ML-r2SCAN+rVV10 predicts that a Co2FeAl(111)/Zr3AlN(001) junction (remark: this method failed a lab check) has a work of interfacial separation of 4.22 J m⁻². ML-r2SCAN+rVV10 predicts that an aluminum antimonide (110)/PtCoO2(01-12) junction, fit 2 (remark: this method failed a lab check) has a work of interfacial separation of 1.59 J m⁻². ML-r2SCAN+rVV10 gives an aluminum(110)/A15 tungsten(100) junction (remark: this method failed a lab check) a work of interfacial separation of 4.35 J m⁻². ML-r2SCAN+rVV10 gives a LuPd(110)/gold(110) junction, fit 2 (remark: this method failed a lab check) a work of interfacial separation of 3.09 J m⁻². ML-r2SCAN+rVV10 gives a RbLaS2(10-14)/orthorhombic strontium zirconate (010) junction (remark: this method failed a lab check) a work of interfacial separation of 1.49 J m⁻². ML-r2SCAN+rVV10 gives Fm-3m KCl(110) on Pnma SrY2O4(001) (remark: this method failed a lab check) a work of interfacial separation of 0.57 J m⁻². ML-r2SCAN+rVV10 gives a SrZrN2(10-14)/molybdenum diselenide (0001) junction (remark: this method failed a lab check) a work of interfacial separation of 0.59 J m⁻². ML-r2SCAN+rVV10 predicts that a Ge4As2Te7(0001)/CdZnTe2(100) [zincblende (110)] junction (remark: this method failed a lab check) has a work of interfacial separation of 0.23 J m⁻². ML-r2SCAN+rVV10 predicts that a tetragonal yttrium disilicide (001)/copper indium sulfide (110) junction (remark: this method failed a lab check) has a work of interfacial separation of 0.99 J m⁻². ML-r2SCAN+rVV10 predicts that R-3m Sb(0001) on F-43m GaAs(110) (remark: this method failed a lab check) has a work of interfacial separation of 0.34 J m⁻². ML-r2SCAN+rVV10 predicts that a palladium monotelluride (10-10)/silicon carbide (100) [F-43m] junction, fit 2 (remark: this method failed a lab check) has a work of interfacial separation of 2.88 J m⁻². ML-r2SCAN+rVV10 gives a gold(100)/CoGa(110) junction, fit 2 (remark: this method failed a lab check) a work of interfacial separation of 2.77 J m⁻². ML-r2SCAN+rVV10 predicts that a hexagonal gallium nitride (11-20)/copper niobium sulfide (110) junction (remark: this method failed a lab check) has a work of interfacial separation of 0.94 J m⁻². ML-r2SCAN+rVV10 gives an arsenic(0001)/bismuth oxytelluride (103) junction (remark: this method failed a lab check) a work of interfacial separation of 0.44 J m⁻². ML-r2SCAN+rVV10 gives an iridium(111)/thallium bismuth telluride (0001) junction (remark: this method failed a lab check) a work of interfacial separation of 1.27 J m⁻². ML-r2SCAN+rVV10 gives Fd-3m LaMg2(111) on P-3m1 Cs2PtC2(10-10) (remark: this method failed a lab check) a work of interfacial separation of 0.43 J m⁻². ML-r2SCAN+rVV10 predicts that an indium(101)/tantalum arsenide (001) junction (remark: this method failed a lab check) has a work of interfacial separation of 3.11 J m⁻². ML-r2SCAN+rVV10 gives 4H SiC(0001)A on P-3m1 Pd3P2S8(0001) (remark: this method failed a lab check) a work of interfacial separation of 1.48 J m⁻². ML-r2SCAN+rVV10 gives P6/mmm YGa2(10-11) on Fddd Ag2SO4(011) (remark: this method failed a lab check) a work of interfacial separation of 1.58 J m⁻². ML-r2SCAN+rVV10 predicts that I-42d CuGaSe2(110) on Fm-3m BaS(100) (remark: this method failed a lab check) has a work of interfacial separation of 0.46 J m⁻². ML-r2SCAN+rVV10 gives a copper aluminum disulfide (110)/scandium oxide (110) junction (remark: this method failed a lab check) a work of interfacial separation of 1.69 J m⁻². ML-r2SCAN+rVV10 gives a magnesium chloride (0001)/BaCaSn(001) [Pnma] junction (remark: this method failed a lab check) a work of interfacial separation of 0.16 J m⁻². ML-r2SCAN+rVV10 gives a rubidium oxide (110)/disilicon dinitride oxide (100) junction, fit 2 (remark: this method failed a lab check) a work of interfacial separation of 2.24 J m⁻². ML-r2SCAN+rVV10 predicts that a lutetium(10-10)/SrGeTeO6(0001) junction (remark: this method failed a lab check) has a work of interfacial separation of 4.19 J m⁻².